Read every value below as a machine-learned estimate of what the stated method would give, not as a calculation or measurement. Some random noise has been added.

For the separation energy per unit area (after relaxation, impurity kept on the side that minimizes the energy) of the CuZn(110)/CuAl2-type Ni2B(101) stack with H at 0.44 monolayer coverage between the layers (remark: not checked against measurements), ML-estimated r2SCAN yields 2.3 J/m².
For reference, the ML-estimated r2SCAN+rVV10 work of separation for the NiAl(110)/C49-type HfSi2(101) interface with F at 3.3 atoms per nm² (remark: this method has passed no lab check, and failed one on pairs that react) is 1.56 J/m2.
As for Nb(110) on corundum-type Al2O3(11-20) with 2.8e14 atoms/cm² of Cl trapped beneath the film (remark: not checked against measurements), the relaxed film-substrate work of separation with ML-estimated r2SCAN comes out at 0.5 J/m².
ML-estimated r2SCAN+rVV10 puts the relaxed separation work (lower of the values for leaving the impurity on the film or on the substrate) for Rh(111) on SiO2(101) (α-cristobalite structure) with 13.5 atoms/nm² of O between them (remark: this method failed a lab check: a work of adhesion's change between two substrates) at about 0.4 J/m².
This section concerns the Sn(100)/Pd2Si(11-21) (Fe2P structure) junction incorporating N at a dose of 2.8e14 cm^-2 (remark: not checked against measurements), whose work of separation in ML-estimated r2SCAN is 1.4 J/m².
Within the ML-estimated r2SCAN approximation, the work of separation for an overlayer of NiAl(110) on Ta-ended Ta2B(001) (CuAl2 structure) with 10.5 atoms of F per square nanometre at the buried interface (remark: not checked against measurements) takes the value about 0.02 J/m².
